NbO(100) on GdTaO₄(11-1) / ML-r2SCAN+rVV10 (remark: this method failed a lab check) / ideal work of separation 2.21 J m⁻²
ScGa3N4 in Cm / ML-r2SCAN+rVV10 / predicted band gap 2.62 eV